C10H13N2O7Re (P-1) by ML-r2SCAN0 → static dielectric constant 4.00
Ba3PoSe2 (P-3m1) by ML-r2SCAN and r2SCAN+rVV10 → static dielectric constant 12.1